Output of a DFT surrogate for known or invented materials (not calculations):

K3GaAs2 in No. 15, native As interstitial by ML-DFT-HSE06 (remark: further charges may be stable) -> ε(1+/0) − E_v 0.29 eV
MgZn3Te4 in No. 215, Zn antisite on the Te site by ML-DFT-HSE06 (remark: further charges may be stable) -> ε(1+/0) − E_v 1.10 eV
Ca2Cu2Te3 in C2/m, N on Te's site by ML-r2SCAN with HSE06 band edges (remark: further charges may be stable) -> ε(1+/0) − E_v 0.01 eV
SiSeS in No. 14, Zn-for-Si substitution by ML-DFT-HSE06 (remark: further charges may be stable) -> ε(1+/0) − E_v 0.53 eV
CdZnS2 in No. 115, Al-for-Zn substitution by ML-r2SCAN with HSE06 band edges (remark: further charges may be stable) -> ε(1+/0) − E_v 2.51 eV
ZnWO3F2 in No. 63, vanadium-for-Zn substitution by ML-r2SCAN with HSE06 band edges (remark: further charges may be stable) -> ε(1+/0) − E_v 4.07 eV
MgHf2O5 in No. 63, Cl-for-O substitution by ML-r2SCAN with HSE06 band edges (remark: further charges may be stable) -> ε(1+/0) − E_v 5.32 eV
Mg3CdTe4 in No. 115, Cd antisite on the Te site by ML-r2SCAN+rVV10 with HSE06 band edges (remark: further charges may be stable) -> ε(1+/0) − E_v 1.45 eV
KNaTe in No. 62, Er-for-K substitution by ML-DFT-HSE06 (remark: further charges may be stable; 4f levels left out) -> ε(1+/0) − E_v 2.84 eV
LiInBi2Te2S3 in No. 12, In antisite on the Te site by ML-r2SCAN+rVV10 with HSE06 band edges (remark: further charges may be stable) -> ε(1+/0) − E_v 0.97 eV
Li8C2Te in No. 109, C monovacancy by ML-DFT-HSE06 (remark: further charges may be stable) -> ε(1+/0) − E_v 1.23 eV
MgCdSi2As4 in No. 25, As monovacancy by ML-DFT-HSE06 (remark: further charges may be stable) -> ε(1+/0) − E_v 0.42 eV
scheelite-type zirconium germanate, native Ge interstitial by ML-DFT-HSE06 (remark: further charges may be stable) -> ε(1+/0) − E_v 4.17 eV
gallium oxide (Ga2O3) in No. 12, Ge-for-Ga substitution by ML-PBE0 (remark: further charges may be stable) -> ε(1+/0) − E_v 4.77 eV
cadmium telluromolybdate (CdMoTeO6) in No. 18, native O interstitial by ML-r2SCAN+rVV10 with HSE06 band edges (remark: further charges may be stable) -> ε(1+/0) − E_v 1.14 eV
NdMoO4Br in No. 2, Co-for-Mo substitution by ML-r2SCAN with HSE06 band edges (remark: further charges may be stable; 4f levels left out) -> ε(1+/0) − E_v 0.22 eV
CdSnAsP in No. 24, Al-for-Cd substitution by ML-r2SCAN with HSE06 band edges (remark: further charges may be stable) -> ε(1+/0) − E_v 0.70 eV
Cs6In4Fe12Te9As21 in No. 82, native Te interstitial by ML-DFT-HSE06 (remark: further charges may be stable) -> ε(1+/0) − E_v 0.40 eV
wurtzite-stannite Cu2CdSiSe4, Mg-for-Cu substitution by ML-r2SCAN with HSE06 band edges (remark: further charges may be stable) -> ε(1+/0) − E_v 1.56 eV
ZnGaON in No. 29, Si-for-Ga substitution by ML-DFT-HSE06 (remark: further charges may be stable) -> ε(1+/0) − E_v 2.65 eV
KAg2SbS3 in No. 2, S monovacancy by ML-DFT-HSE06 (remark: further charges may be stable) -> ε(1+/0) − E_v 0.69 eV
Ca3Zn2O5 in No. 36, O monovacancy by ML-r2SCAN with HSE06 band edges (remark: further charges may be stable) -> ε(1+/0) − E_v 2.63 eV
CdGaPS in No. 160, In-for-Cd substitution by ML-r2SCAN with HSE06 band edges (remark: further charges may be stable) -> ε(1+/0) − E_v 2.12 eV
wurtzite-derived Zn3WN4, native W interstitial by ML-r2SCAN with HSE06 band edges (remark: further charges may be stable) -> ε(1+/0) − E_v 2.66 eV
Sr6Bi2O11 in No. 1, Sr monovacancy by ML-DFT-HSE06 (remark: further charges may be stable) -> ε(1+/0) − E_v 1.04 eV
Be3Al5Zn2In5Si5N20 in No. 157, Al antisite on the Be site by ML-DD-RSH-CAM (remark: further charges may be stable) -> ε(1+/0) − E_v 3.65 eV
ZnAsS2 in Pnma, Co on Zn's site by ML-r2SCAN+rVV10 with HSE06 band edges (remark: further charges may be stable) -> ε(1+/0) − E_v 0.17 eV
AlVO4 in P63mc, Cr on V's site by ML-DFT-HSE06 (remark: further charges may be stable) -> ε(1+/0) − E_v 1.86 eV
La4Si2O7S3 in No. 141, O monovacancy by ML-r2SCAN with HSE06 band edges (remark: further charges may be stable) -> ε(1+/0) − E_v 1.91 eV
MgScHfN3 in No. 12, N monovacancy by ML-r2SCAN with HSE06 band edges (remark: further charges may be stable) -> ε(1+/0) − E_v 1.60 eV
In4C2TeS in No. 82, S monovacancy by ML-DFT-HSE06 (remark: further charges may be stable) -> ε(1+/0) − E_v 0.71 eV
CdSc10O16 in No. 160, Hf-for-Cd substitution by ML-r2SCAN with HSE06 band edges (remark: further charges may be stable) -> ε(1+/0) − E_v 4.71 eV